Output of a DFT surrogate for possibly hypothetical materials (not calculations)

[ML-HSE06] As1 F1 Sr1 Zn1 (P4/nmm), substitutional chromium on the zinc site (remark: further charges may be stable): E(0/-) - E_VBM = 0.8 eV
[ML-HSE06] Ca3Si8P14 (P21/c), C on P's site (remark: further charges may be stable): E(0/-) - E_VBM = 0.1 eV
[ML-HSE06] Li2WO4 (C2/m), Sr on Li's site (remark: further charges may be stable): E(0/-) - E_VBM = 5.0 eV
[ML-r2SCAN+rVV10 with HSE06 band edges] mercury zinc telluride (Hg2ZnTe3) (Cc), tellurium on the zinc site (remark: further charges may be stable): E(0/-) - E_VBM = 0.7 eV
[ML-DD-RSH-CAM] InSb (F-43m), Sn on In's site (remark: further charges may be stable): E(0/-) - E_VBM = 0.8 eV
[ML-HSE06] β-zinc oxalate, substitutional nitrogen on the oxygen site (remark: further charges may be stable): E(0/-) - E_VBM = 1.9 eV
[ML-HSE06] GeSe2 (I-42d), N on Se's site (remark: further charges may be stable): E(0/-) - E_VBM = 0.5 eV
[ML-r2SCAN+rVV10 with HSE06 band edges] Ag1 Au1 Mo2 S8 Te1 (Pbam), substitutional osmium on the sulfur site (remark: further charges may be stable): E(0/-) - E_VBM = 0.7 eV